Surrogate-model predictions

Within ML-estimated r²SCAN+rVV10, the Ta (110)–FeB-structured HfSi (210) interface (remark: this method has passed no lab check, and failed one on pairs that react) is found to have a separation work of 4 J m⁻².